These calculated values have been blurred a little, so none is exact

rock-salt MgO, Li_Mg substitutional defect directly beside the Mg vacancy
functional: approximate HSE06
position of the -1/-2 level above the VBM: 1.08 eV

α-quartz SiO2, Ga on Si's site next to Hf on Si's site
functional: approximate HSE06
remark: Ga_Si–Hf_Si(+1) has rearranged away from the named sites; Ga_Si–Hf_Si(0) has rearranged away from the named sites; the host may rearrange around Ga_Si–Hf_Si(+1)
+1/0 level relative to the VBM: 0.42 eV

zircon, ZrSiO4, N_O substitutional defect as a nearest neighbour of N at a site normally held by O
functional: approximate HSE06
transition level for 0/-2 relative to the VBM: 3.33 eV

quartz-type GeO2, Y atom occupying a Ge site paired with an extra, interstitial H atom
functional: approximate HSE06
+1/0 thermodynamic level (from VBM): 1.69 eV

HfO2 (Pca21), Sc on Hf's site next to Ti on Hf's site
functional: approximate HSE06
remark: the host may rearrange around Sc_Hf–Ti_Hf(+1); the host may rearrange around Sc_Hf–Ti_Hf(+2)
transition level above valence band (+2/+1): 0.42 eV

molybdenite (MoS2) (P63/mmc), one H atom in an interstitial position as a nearest neighbour of the Cl_S substitutional defect
functional: approximate HSE06
+2/0 ionization level above the VBM: 0.89 eV

Hf0.5Zr0.5O2 in hafnia's polar orthorhombic form, with Hf and Zr in alternate (001) planes, Al on Hf's site next to C on O's site
functional: approximate HSE06
transition level above valence band (+3/0): 3.39 eV

β-Ga2O3, 1NN complex of Fe at a site normally held by Ga with Zn at a site normally held by Ga
functional: approximate HSE06
ε(0/-1) − E_V: 1.1 eV